| Compound | Functional | Remark | Separation work [J/m2] |
|---|---|---|---|
| I-42d ZnSiAs2(110) on R-3 TiNb3O6(10-11) | ML-r2SCAN+rVV10 | this method failed a lab check | 0.96 |
| Fm-3m NaF(100)/P4/nmm PrOI(001) | ML-r2SCAN+rVV10 | this method failed a lab check | 0.18 |
| R-3m KLaO$_2$(0001)/P6$_3$/m Si$_3$N$_4$(10-10) | ML-r2SCAN+rVV10 | this method failed a lab check | 0.99 |
| Ccce AuSn$_4$(001)/Cmcm YGe$_3$(001) | ML-r2SCAN+rVV10 | this method failed a lab check | 1.29 |
| Cmce Ga(111)/Fm-3m NaBr(110), lattice match 2 | ML-r2SCAN+rVV10 | this method failed a lab check | 0.39 |
| P4/mmm Sr$_2$Nb$_5$O$_9$(001)/Fm-3m CeO$_2$(111) | ML-r2SCAN+rVV10 | this method failed a lab check | 1.67 |
| Fd-3m ZrW2(110) on P4mm BaTiO3(110) | ML-r2SCAN+rVV10 | this method failed a lab check | 2.48 |
| Pcca BiGaO$_3$(001)/Pbca HfO$_2$(010) | ML-r2SCAN+rVV10 | this method failed a lab check | 2.15 |
| P-3m1 MgI2(0001) on Pa-3 RuTe2(111) | ML-r2SCAN+rVV10 | this method failed a lab check | 0.24 |
| P6$_3$/mmc Os(10-10)/R-3m RbHoSe$_2$(0001) | ML-r2SCAN+rVV10 | this method failed a lab check | 0.46 |
| P6$_3$/mcm Ti$_5$Si$_3$(0001)/Pbcn V$_2$C(111), lattice match 2 | ML-r2SCAN+rVV10 | this method failed a lab check | 4.85 |
| Pnnm Bi$_2$O$_2$S(110)/R-3m AgScO$_2$(01-12) | ML-r2SCAN+rVV10 | this method failed a lab check | 0.62 |
| R-3m B(11-20)/R3m MoS$_2$(0001) | ML-r2SCAN+rVV10 | this method failed a lab check | 1.01 |
| Fd-3m LaNi$_2$(111)/F-43m BeS(111)B | ML-r2SCAN+rVV10 | this method failed a lab check | 2.13 |
| Pm-3m VRh$_3$(110)/P-43m Cu$_3$VSe$_4$(110) | ML-r2SCAN+rVV10 | this method failed a lab check | 2.47 |
| R-3 ZnSnF6(01-12) on P42/mnm MgF2(100) | ML-r2SCAN+rVV10 | this method failed a lab check | 0.88 |
| Fm-3m KF(100)/C2/m Ni$_3$Sn$_4$(100) | ML-r2SCAN+rVV10 | this method failed a lab check | 0.68 |
| Pm-3m Cu$_3$Au(110)/Fm-3m LiBr(110) | ML-r2SCAN+rVV10 | this method failed a lab check | 0.67 |
| I4/mmm SnF4(001) on Pnma SrZrO3(010) | ML-r2SCAN+rVV10 | this method failed a lab check | 0.65 |
| P-4m2 AlInP$_2$(100) [zincblende (110)]/P4/nmm Ba$_2$OTe(001) | ML-r2SCAN+rVV10 | this method failed a lab check | 0.36 |
| I-43d Bi$_4$Ge$_3$O$_{12}$(100)/P-3m1 Ho$_2$O$_2$Se(0001) | ML-r2SCAN+rVV10 | this method failed a lab check | 1.00 |
| R-3m La$_2$GeI$_2$(0001)/Fm-3m Mg$_2$Si(111) | ML-r2SCAN+rVV10 | this method failed a lab check | 0.34 |
| P4/mbm Nb$_3$Si$_2$(100)/F-43m GaSb(110) | ML-r2SCAN+rVV10 | this method failed a lab check | 2.24 |
| P6$_3$/mmc Sr(0001)/P-3m1 SrZn$_2$P$_2$(0001) | ML-r2SCAN+rVV10 | this method failed a lab check | 1.48 |
| R-3 ZnPdF$_6$(0001)/F-43m GaSb(110), lattice match 2 | ML-r2SCAN+rVV10 | this method failed a lab check | 2.34 |
| I4$_1$md NbAs(001)/Pm-3m CsBr(110) | ML-r2SCAN+rVV10 | this method failed a lab check | 0.62 |
| P4$_2$/nmc ZrO$_2$(101)/P4$_2$/nmc ZrO$_2$(001) | ML-r2SCAN+rVV10 | this method failed a lab check | 3.09 |
| I4/mmm BaO$_2$(001)/P2$_1$3 OsSi(100) | ML-r2SCAN+rVV10 | this method failed a lab check | 2.69 |
| I-42m Cu$_2$CdGeTe$_4$(001)/Fm-3m ZrO$_2$(111) | ML-r2SCAN+rVV10 | this method failed a lab check | 0.44 |
| F-43m InSb(110)/Fd-3m Ge(100), lattice match 4 | ML-r2SCAN+rVV10 | this method failed a lab check | 1.14 |
| Im-3m Nb(110)/R3c BiAlO$_3$(11-20) | ML-r2SCAN+rVV10 | this method failed a lab check | 3.47 |
| Pm-3m YB$_6$(110)/Pna2$_1$ CdP$_2$(100), lattice match 3 | ML-r2SCAN+rVV10 | this method failed a lab check | 1.29 |